# Learned estimates of DFT results for real and hypothetical materials (not calculations)

- TaNi2B2 (space group Cmc21, orthorhombic), neutral point defect Va_Ta, Ta-rich: ML-DFT-r2SCAN defect formation enthalpy ΔHf 3.62 eV
- Ta-H glass (12 at.% H, balance Ta, 2.555 g/cm3): ML-r²SCAN+rVV10 (remark: a learned potential made the glass) elastic modulus (E) 180 GPa
- CeRhSc (space group Pnma, orthorhombic): ML-DFT-r2SCAN elastic shear modulus 20.6 GPa
- Sr2BiScO6 (space group P21/c, monoclinic), point defect N_O: ML-r²SCAN with HSE06 band edges (remark: further charges may be stable) (0/-) acceptor level above the valence band 2.26 eV